According to ML-HSE06 with spin–orbit coupling, Zn0.375Mg0.625Se/In0.4375Al0.5625As on InP(001) (remark: this method failed a lab check) has a barrier height for electrons going from Zn₀.₃₇₅Mg₀.₆₂₅Se to In₀.₄₃₇₅Al₀.₅₆₂₅As of -0.18 eV.
According to ML-HSE06 with spin–orbit coupling, the In₀.₄₃₇₅Al₀.₁₈₇₅Ga₀.₃₇₅P–Al₀.₆₈₇₅Ga₀.₃₁₂₅As₀.₈₇₅P₀.₁₂₅ heterointerface on GaAs(001) (remark: this method failed a lab check) has a barrier height for electrons going from In₀.₄₃₇₅Al₀.₁₈₇₅Ga₀.₃₇₅P to Al₀.₆₈₇₅Ga₀.₃₁₂₅As₀.₈₇₅P₀.₁₂₅ of -0.06 eV.
At the ML-HSE06 with spin–orbit coupling level, Al0.9375Ga0.0625As0.75Sb0.25/In0.1875Al0.8125P on GaAs(001) (remark: this method failed a lab check) shows a barrier height for electrons going from Al₀.₉₃₇₅Ga₀.₀₆₂₅As₀.₇₅Sb₀.₂₅ to In₀.₁₈₇₅Al₀.₈₁₂₅P of -0.24 eV.
According to ML-HSE06 with spin–orbit coupling, the In₀.₁₈₇₅Al₀.₃₁₂₅Ga₀.₅As–GaAs₁₋ₓSbₓ (x = 0.25) heterointerface on GaAs(001) (remark: this method failed a lab check) has a barrier height for electrons going from In₀.₁₈₇₅Al₀.₃₁₂₅Ga₀.₅As to GaAs₀.₇₅Sb₀.₂₅ of -0.10 eV.
At the ML-HSE06 with spin–orbit coupling level, the ZnₓMg₁₋ₓSe (x = 0.4375)–InP heterointerface on GaP₀.₂₅Sb₀.₇₅(110) (remark: this method failed a lab check) shows a barrier height for electrons going from Zn₀.₄₃₇₅Mg₀.₅₆₂₅Se to InP of -0.50 eV.
According to ML-HSE06 with spin–orbit coupling, the CdSe₁₋ₓTeₓ (x = 0.8125)–HgₓMg₁₋ₓTe (x = 0.5625) heterointerface on CdTe(110) (remark: this method failed a lab check) has a barrier height for electrons going from CdSe₀.₁₈₇₅Te₀.₈₁₂₅ to Hg₀.₅₆₂₅Mg₀.₄₃₇₅Te of -0.07 eV.
At the ML-HSE06 with spin–orbit coupling level, the GaAs₁₋ₓSbₓ (x = 0.4375)–MgS₀.₄₃₇₅Se₀.₁₈₇₅Te₀.₃₇₅ heterointerface on InP(001) (remark: this method failed a lab check) shows a barrier height for electrons going from GaAs₀.₅₆₂₅Sb₀.₄₃₇₅ to MgS₀.₄₃₇₅Se₀.₁₈₇₅Te₀.₃₇₅ of 0.70 eV.
At the ML-HSE06 with spin–orbit coupling level, GaSb/Al0.375Ga0.625Sb on AlAs0.66Sb0.34(110) (remark: this method failed a lab check) shows a barrier height for electrons going from GaSb to Al₀.₃₇₅Ga₀.₆₂₅Sb of 0.05 eV.